Machine-learning estimates, not calculations

Within ML-DFT-HSE06, In on Hf's site next to interstitial Cr in monoclinic HfO2 (P21/c) is found to have an association energy ((In_Hf–Cr_i)× formed from In_Hf′ + Cr_i•, positive means attraction) of 0.53 eV.